Compound; Symmetry; Theory; Electron band mass [m₀]
PuCdCu₄SO₁₁; P2₁; ML-r²SCAN; 8.1
Fr₂KScF₆; Fm3̄m; ML-r2SCAN+rVV10; 0.53